Task: estimate the ML-r2SCAN+rVV10 shifted to the HSE06 gap result for NaW2SbO8 (C2).
Answer: threshold energy for direct absorption of 10 per micrometer 4.29 eV